# ML estimates for materials that may not exist

ML-r2SCAN+rVV10 run on monoclinic SrGa2I8 (C2/m), (20-1) facet, from the bulk band edges finished: IP = 6.58 eV
ML-r2SCAN+rVV10 with HSE06 band edges run on Tl(0001)–single-layer MoSSe (Se side down) interface (remark: this method failed a lab check) finished: barrier height ΦBn = 0.45 eV
ML-r2SCAN+rVV10 run on tetragonal TlSn2Br5 (I4/mcm) finished: electron band mass = 0.47 m_0
ML-DFT-r2SCAN run on orthorhombic Co3ZnGa3 (Pmc2_1), (021) facet finished: γ_surf = 1.54 J/m^2